melt-quenched amorphous Nb0.69Si0.31O2.345; ML-r2SCAN+rVV10 (remark: a learned potential made the glass); Young's modulus: 60 GPa
ScNiSi on SiGe(001); ML-r2SCAN with HSE06 band edges (remark: this method failed a lab check); electron barrier: 0.44 eV